compound, functional, remark, electron barrier [eV]
"Fm-3m Al(100) on Fm-3m CaS(100), fit 2", ML-r²SCAN+rVV10 with HSE06 band edges, this method failed a lab check, 1.14
TaIr₃ (110) (Pm3̄m)/Lu₂SiO₅ (101̄) (C2/c) stack, ML-r²SCAN+rVV10 with HSE06 band edges, this method failed a lab check, 2.38
Pm-3m LuMg(100) on P-1 HfZrO4(101) [baddeleyite (-101)], ML-r²SCAN+rVV10 with HSE06 band edges, this method failed a lab check, 0.62
CoSn (101̄0) (P6/mmm)/BAs (110) (F4̄3m) stack, ML-r²SCAN+rVV10 with HSE06 band edges, this method failed a lab check, 1.38
WSi₂ (001) (I4/mmm)/Si₃N₄ (101̄0) (P31c) stack, ML-r²SCAN+rVV10 with HSE06 band edges, this method failed a lab check, 3.78
Fd-3m TiW(100) [bcc (100)] on R-3m KLaO2(10-14), ML-r²SCAN+rVV10 with HSE06 band edges, this method failed a lab check, 0.85
P6/mmm BaAg5(10-10) on I41/amd HfSiO4(100), ML-r²SCAN+rVV10 with HSE06 band edges, this method failed a lab check, 2.06
ThGe (100) (Fm3̄m)/Mg₂PN₃ (100) (Cmc2₁) stack, ML-r²SCAN+rVV10 with HSE06 band edges, this method failed a lab check, 3.12
YMg (100) (Pm3̄m)/4H SiC (112̄0) stack, ML-r²SCAN+rVV10 with HSE06 band edges, this method failed a lab check, 1.89
CoPt (001) (P4/mmm)/AgInTe₂ (110) (I4̄2d) stack, ML-r²SCAN+rVV10 with HSE06 band edges, this method failed a lab check, -0.03
Pmmn CuTe(001) on P63mc CdS(10-10), ML-r²SCAN+rVV10 with HSE06 band edges, this method failed a lab check, 0.76
YRh₂ (110) (Fd3̄m)/InGaZnO₄ (112̄0) (R3m) stack, ML-r²SCAN+rVV10 with HSE06 band edges, this method failed a lab check, 0.00
I4/mcm Mo5Ge3(100) on P4/nmm PrOBr(001), ML-r²SCAN+rVV10 with HSE06 band edges, this method failed a lab check; 4f levels left out, 1.41
C (0001) (P6₃/mmc)/ErBO₃ (100) (Cmcm) stack, ML-r²SCAN+rVV10 with HSE06 band edges, this method failed a lab check; 4f levels left out, 4.86
TiIr₃ (110) (Pm3̄m)/LaAlO₃ (110) (Pm3̄m) stack, ML-r²SCAN+rVV10 with HSE06 band edges, this method failed a lab check, 1.40
Mn₂Au (110) (I4/mmm)/HfPdSn (110) (F4̄3m) stack, ML-r²SCAN+rVV10 with HSE06 band edges, this method failed a lab check, 0.15